ML estimates (not first-principles results).

Ca8Mg2Ni (C2/m), (001) surface | ML-GGA-PBEsol | surface formation energy 0.52 J/m²
orthorhombic Fr(NH3)NH2 (Pnma), N–H antisite pair, charge: 0 | ML-r²SCAN | energy cost of swapping two nearby atoms 1.49 eV
Ba0.5Sr0.5Zr0.25Sn0.75O3/SrTiO3 on PrScO3(001) | an ML model of a dielectric-dependent hybrid+SOC (remark: this method failed a lab check) | valence-band offset (Ba0.5Sr0.5Zr0.25Sn0.75O3 minus SrTiO3) -0.94 eV
rhombohedral Na5Rh2Au5 (R-3m) | ML-r²SCAN | formation energy from the elements -0.19 eV/atom
rhombohedral AgGa5Te4S4 (R3) | ML-r2SCAN and r2SCAN+rVV10 | static k value 10.6
rhombohedral ScIn3Te6 (R3) | ML-r²SCAN | electronic part of the relative permittivity at the r²SCAN level 14.1
β-Ga2O3/β-Al1.5In0.5O3 on β-Al1.25Ga0.75O3(001) | an ML model of a dielectric-dependent hybrid+SOC (remark: this method failed a lab check) | conduction-band offset (β-Al1.5In0.5O3 minus β-Ga2O3) 0.75 eV
orthorhombic AcBiO3 (Pnma) | ML-r²SCAN | average electron effective mass 1.05 m_e
(211) orthorhombic Mn2Pd3Pt3 surface (Pmmm) | ML-r²SCAN | surface formation energy 1.85 J/m²
Pm-3m HfIr3(110) on Pm-3m VRh3(111) | ML-r2SCAN+rVV10 (remark: this method failed a lab check) | interface separation energy 5.59 J/m²
Pd with Si in solid solution (650 K) | ML-r²SCAN | ΔG_seg at grain boundaries -0.93 eV
tetragonal Co2Ni4GaGe3 (P-4m2) | ML-r²SCAN | bulk elastic modulus 173 GPa
InGaAs (25% In)/AlAs heterostructure, pseudomorphic on InP(001) | ML-HSE06+SOC (remark: this method failed a lab check) | valence-band offset (In0.25Ga0.75As minus AlAs) 0.49 eV
GaSbTe glass (atomic ratio Ga:Sb:Te = 34:29:37) | ML-r2SCAN with HSE06's shift (remark: a learned potential made the glass; this method failed a lab check) | estimated optical gap E_opt from Tauc extrapolation 0.59 eV
Zn(0001) coating on lithiophosphate-structured Li3PO4(110) | ML-r2SCAN+rVV10 with HSE06 band edges | n-type SBH 4.59 eV
tetragonal Na4Ag2MnCl8 (I4/mmm) | ML-r2SCAN+rVV10 | average electron effective mass 0.45 m_e
triclinic Mg3ZnCd2Ge2Se8 (P-1) | ML-HSE06, on the structure from B3LYP | high-frequency dielectric constant (HSE06) 6.41
RbCaF3(110) deposited on Si(111), lattice match 4 | ML-r2SCAN+rVV10 (remark: this method failed a lab check) | interface separation energy 1.16 J/m²
monolayer PtTe2 on NiAl(110) | ML-r2SCAN+rVV10 with HSE06 band edges (remark: this method failed a lab check) | n-type SBH 0.86 eV
(110) cubic TaFeNiAl surface (F-43m) | ML-r²SCAN | energy of hydrogen adsorption with the regularized-restored SCAN (r²SCAN) functional -0.98 eV
Hg3ZnSe4 (I-42m) | ML-HSE06 with spin-orbit coupling where it matters, averaged at 300 K, over all directions | average hole effective mass (HSE06) 0.60 m_e
GaN with an a-Sm0.5Si0.5O1.07N0.46 overlayer | ML-r2SCAN with hybrid band edges (remark: a learned potential made the glass; this method failed a lab check; 4f levels left out) | conduction-band offset (Sm0.5Si0.5O1.07N0.46 minus GaN) 2.01 eV
Ag(110)/CaS(100) stack | ML-r2SCAN+rVV10 with HSE06 band edges (remark: this method failed a lab check) | n-type SBH 0.97 eV
GeSbS glass (atomic ratio Ge:Sb:S = 15:17:68) | ML-r2SCAN+D3 (remark: a learned potential made the glass) | estimated Eg (without band tails) 2.11 eV
rhombohedral antimony (R-3m), dilute Ga impurity | ML-r2SCAN+rVV10 | heat of solution with respect to the pure elemental solute 0.24 eV
monoclinic Mg2NiNb2Se8 (C2/c) | ML-r2SCAN+U and HSE06 | static k value 17.5
trigonal C8H10Li4O13 (P32), V_{C}^0, C-rich | ML-r²SCAN | E_f 1.14 eV
ZnSe(001)/MnB interface | ML-r²SCAN | interfacial energy γ 2.73 J/m²
orthorhombic Sc4LaSe (Pnma) | ML-r²SCAN | room-temperature resistivity 202 uOhm cm
tetragonal AgCu4I5 (I-4) | ML-HSE06+D3 | estimated Eg 2.65 eV
DyPtGe2 (Cmcm) | ML-r²SCAN (remark: 4f levels left out) | estimated Eg 0.00 eV
3C-SiC(001)/VSi2 interface | ML-r²SCAN | interfacial energy γ 2.66 J/m²